Within ML-r2SCAN+U+rVV10, KTiBr3 (space group C2/m) is found to have a cell volume per atom of 29.9 Å3/atom. Within ML-r2SCAN+rVV10, I2MgTlO6 (space group Pbam) is found to have a cell volume per atom of 15.2 Å3/atom.